Machine-learning estimates, not calculations

{"formula": "4H-carborundum", "sg": "P6₃mc, hexagonal", "case": "Ge-S pair (Ge_Si–S_Si)", "xc": "ML-estimated HSE06 hybrid DFT", "remark": "shallow levels aren't counted", "charge-state transition level (+1/0) referenced to the VBM [eV]": 2.33}